Machine-learning estimates for materials that may not exist

We ran ML-r²SCAN on monoclinic NaTaO2F2 in Cc, No. 9 and found that its electronic permittivity by r2SCAN is 3.11.
We ran an ML model of a dielectric-dependent hybrid+SOC on LaSc0.25Al0.75O3/PbSnO3 grown on SrSnO3(001) (remark: this method failed a lab check) and found that its electron barrier from the first layer into the second is -2.23 eV.
We ran ML-r2SCAN+rVV10 on the TiTe2/1L MoSSe (S side down) junction and found that its unrelaxed work of separation is 0.28 J/m².
We ran ML-r²SCAN on tetragonal Mg4ScHf3N8 in P-4m2, No. 115 and found that its predicted band gap is 0.00 eV.
We ran ML-r²SCAN on orthorhombic Al3AgSn6Au2SO2 in Amm2, No. 38 and found that its energy of formation is -0.72 eV/atom.
We ran ML-r²SCAN on an isolated Pt solute atom in cubic calcium metal (Ca) in Fd-3m, No. 227 and found that its heat of solution from its element is -1.58 eV.
When the (101) surface of monoclinic Cd2InBi5 in C2/m, No. 12 is calculated with ML-r2SCAN+rVV10, the surface energy is 0.44 J/m2.
When In0.4375Ga0.5625As/In0.5Al0.0625Ga0.4375As on InAs(001) is calculated with ML-HSE06+SOC (remark: this method failed a lab check), the electron barrier from the first layer into the second is 0.07 eV.
When orthorhombic Ba4Pd3Ag in Pmm2, No. 25 is calculated with ML-r²SCAN, the predicted band gap is 0.00 eV.
When the sulfur–platinum anti-site defect pair in tetragonal PdPt4S5 in P42/mmc, No. 131 (charge: 0) is calculated with ML-r2SCAN+rVV10, the energy to exchange two nearby atoms is 3.38 eV.
When the (010) surface of orthorhombic AlSi3 in Cmcm, No. 63 is calculated with ML-RPBE, the adsorption energy of H by RPBE is -0.15 eV.
When monoclinic In3CuGe5Sb2P4 in Pm, No. 6 is calculated with ML-r²SCAN, the predicted band gap is 0.00 eV.
We ran ML-r2SCAN+rVV10 on CsBiBeS3 in Cm and found that its predicted band gap is 1.95 eV.
When monoclinic Li5FeSi2O8 in C2, No. 5 is calculated with ML-HSE06, on the structure from r2SCAN+U, the electronic permittivity in HSE06 is 2.78.
We ran ML-RPBE on the (10-12) surface of trigonal Ag2CrSe2F in P-3m1, No. 164 and found that its adsorption energy of H by RPBE is 0.51 eV.
When amorphous Al63Ti37 oxide is calculated with ML-r2SCAN+rVV10 (remark: a learned potential made the glass), the formation energy is -3.26 eV/atom.